Machine-learning estimates, not calculations

1. Pm-3m MgPd(111) on top of Pm-3m PrMg(100): ML-estimated r²SCAN+rVV10 ideal work of separation (W_sep) 2.6 J/m²
2. Fm-3m PmPo(100) on top of P63/mmc NiSb(10-11): ML-estimated r²SCAN+rVV10 ideal work of separation (W_sep) 1.7 J/m²
3. Fm-3m Cu(100) on Pm-3m VIr3(100): ML-estimated r²SCAN+rVV10 ideal work of separation (W_sep) 4.3 J/m²
4. P63/m Ti3Se4(10-10) on top of Fm-3m AgBr(111): ML-estimated r²SCAN+rVV10 (remark: this method failed a lab check: work of separation) ideal work of separation (W_sep) 1.1 J/m²